Surrogate-model predictions

With estimated HSE06, we obtain for Si on C's site next to Y on C's site in 4H-SiC a binding energy (positive if they attract) (Si_C(0) + Y_C(0) → Si_C–Y_C(0)) of 0.47 eV.
With ML-predicted HSE06, we obtain for C on O's site next to W on Hf's site in polar orthorhombic HfO2 an energy lowering upon pairing, C_O(+6) + W_Hf(+2) → C_O–W_Hf(+8) of -1.83 eV.